* monolayer HfS2 on Td-WTe2: ML-r2SCAN+rVV10 with HSE06 band edges (remark: this method failed a lab check) electron barrier height 0.24 eV